Surrogate-model predictions

According to ML-predicted r2SCAN+rVV10, Pd(111)/ZrC(100) has a work of separation of 3.2 J m-2.
At the ML-predicted r2SCAN+rVV10 level, HfMo2(111)/NiS(11-20) shows a work of separation of 4.1 J m-2.